At the ML-r2SCAN+U level, the (010) surface of ScNbO$_{4}$ (Pnma, #62) shows a height of occupied surface states above the valence-band maximum (VBM) of 0.227 eV.